Rough figures, taken from calculations and perturbed at random.

Using approximate HSE06+SOC, we find that the band offset CBM(AlAs0.9375P0.0625) − CBM(Al0.0625Ga0.9375As) for an AlGaAs (Al content 6.25%)/AlAsP (P content 6.25%) heterostructure grown on Al0.4375Ga0.5625As(110) is 0.16 eV.
The band offset VBM(BaSnF6) − VBM(BaAgP) obtained with approximate r2SCAN+rVV10 with HSE06 band edges for the BaSnF6(01-12)/BaAgP(10-12) interface is about -6.92 eV.
Q: What is the approximate r²SCAN acceptor level (−/0) above Ev for Y on Al's site next to Zr on Al's site in wurtzite AlN (P63mc)? A: 4.4 eV.
Q: What is the approximate HSE06 bulk-to-interface segregation energy ΔE_seg (InP bulk reference) for Mn substituting for Al or In at the In0.5Al0.5As/InP(001) interface (sheet concentration of 1.43×10¹⁴ atoms/cm²)? A: -0.01 eV.
For reference, the approximate r²SCAN lowest total energy found for defects 4.37 Å apart minus that of the nearest pair in the 0 charge state for Mg on Al's site next to Zr on Al's site in wurtzite AlN (P63mc) is 0.0 eV.
For Co migration by the vacancy mechanism in Cu (Fm-3m, fcc, on Cu's site, paired with a vacancy of Cu), the vacancy formation energy (Evf) at the approximate r²SCAN level of theory is 1.2 eV.
Checked the approximate r²SCAN bulk-to-interface segregation energy ΔE_seg (GaAs bulk reference) for Sc substituting for Al or Ga at the Al0.25Ga0.75As/GaAs(001) interface (sheet concentration of 0.78×10¹⁴ atoms/cm²) and got -0.12 eV.
With exchange and correlation described by approximate r2SCAN+rVV10, the work per unit area to rigidly separate the interface for monolayer GaTe on Ti3C2Cl2 is 0.42 J m-2.
